Task: estimate the ML-r²SCAN+rVV10 result for a neutral Si vacancy in Dy5SiS5 in C2/m (Si-rich).
Answer: E_f 3.04 eV

Task: estimate the ML-HSE06+D3 result for CuInNpSe4 in I-4, No. 82.
Answer: predicted band gap 1.01 eV

Task: estimate the ML-HSE06+SOC result for In0.6875Al0.3125As0.3125P0.6875/Zn0.5Mg0.5Se on InP(001) (remark: this method failed a lab check).
Answer: CBO (Zn0.5Mg0.5Se − In0.6875Al0.3125As0.3125P0.6875) 0.23 eV

Q: What does ML-DFT-HSE06 give for the (11-23) surface plane of KZnSb in P-6m2, No. 187 (from the bulk band edges)?
A: The valence band maximum below the vacuum level is 3.72 eV.

Task: estimate the ML-r²SCAN+rVV10 with HSE06 band edges result for a monoclinic Ta2O5(100)/cubic CaF2(111) stack.
Answer: VBO (Ta2O5 − CaF2) 2.03 eV

Q: What does an ML model of a learned potential give for amorphous 82.4GeO2–17.6Al2O3 (mol%)?
A: The mass density is 3.20 g/cm3.

Task: estimate the ML-DFT-HSE06 result for La-site Mg (Mg_La) in La2ZnPtO6 in P2_1/c, No. 14 (remark: further charges may be stable).
Answer: (-1/0) defect level above the top of the valence band 0.29 eV

Q: What does ML-r²SCAN+rVV10 give for amorphous 51.5Ga2O3–28.8ZnO–19.7SiO2 (mol%) (remark: a learned potential made the glass)?
A: The mass density is 4.79 g/cm3.

Q: What does ML-DFT-r2SCAN give for a neutral O vacancy in ZnS2O7 in P-1 (O-rich)?
A: The E_f is 2.28 eV.

Q: What does ML-r²SCAN and r²SCAN+rVV10 give for BaCa3SeO3 in P21/c?
A: The static dielectric constant is 15.1.

Task: estimate the ML-r²SCAN+rVV10 result for amorphous 42.6WO3–39.1MgO–18.3Al2O3 (mol%) (remark: a learned potential made the glass).
Answer: Young's modulus of elasticity 77 GPa

Task: estimate the ML-HSE06+SOC result for the In0.25Ga0.75Sb/Al0.0625Ga0.9375Sb heterojunction (substrate: In0.25Al0.75As0.25Sb0.75(001)) (remark: this method failed a lab check).
Answer: CBO (Al0.0625Ga0.9375Sb − In0.25Ga0.75Sb) 0.13 eV

Task: estimate the ML-DFT-r2SCAN result for the (11-20) surface plane of Mn3Ru6Sn2Bi in P-3m1, No. 164.
Answer: energy of chlorine adsorption with the regularized-restored SCAN (r²SCAN) functional -1.68 eV

Task: estimate the ML-r²SCAN+rVV10 result for the (101) surface plane of C14H22 in P2_1/c, No. 14.
Answer: valence band maximum below the vacuum level 5.32 eV

Q: What does ML-DFT-r2SCAN give for MnCO3 in R-3c, No. 167?
A: The enthalpy of formation is -1.78 eV/atom.

Q: What does ML-DFT-r2SCAN give for the (010) surface plane of Sr2PN3 in C2/c, No. 15 (from the bulk band edges)?
A: The valence band maximum below the vacuum level is 2.08 eV.

Task: estimate the ML-DFT-r2SCAN result for the dilute limit of Ir doping in Hf in P6_3/mmc, No. 194.
Answer: dissolution energy from the elemental solute -0.38 eV

Q: What does ML-DFT-HSE06 give for Ag2Si2TeSe3 in P2_1, No. 4?
A: The static dielectric constant is 9.4.

Task: estimate the ML-DFT-HSE06 result for Te-site Sb (Sb_Te) in Cs2Te3 in Cmc2_1, No. 36 (remark: further charges may be stable).
Answer: (-1/0) defect level above the top of the valence band 1.10 eV

Q: What does ML-DFT-HSE06 give for the (110) surface plane of Be2OS in I-42d, No. 122 (from the bulk band edges)?
A: The valence band maximum below the vacuum level is 7.11 eV.

Task: estimate the ML-DFT-r2SCAN result for Mn2SiTc4Ru in Immm.
Answer: bulk modulus B 241 GPa

Task: estimate the ML-DFT-r2SCAN result for Ta2VN5 in Pm, No. 6.
Answer: bulk modulus B 230 GPa

Task: estimate the ML-r²SCAN+rVV10 with HSE06 band edges result for a hexagonal TaSi2(10-10) contact on rhombohedral Bi2Te2Se(0001) (remark: this method failed a lab check).
Answer: Schottky barrier to the conduction band -0.72 eV

Task: estimate the ML-DFT-r2SCAN result for PtZr4N3 in P6_3/mmc, No. 194.
Answer: αV/3 at 300 K 7.7 ×10⁻⁶ K⁻¹